According to ML-r²SCAN, the (0 0 1) Ti2YN2 surface in #12 has a work function of 2.89 eV.

According to ML-r²SCAN+rVV10, the (010) surface of PtSnSb2 in P-1 has a work function of 4.63 eV.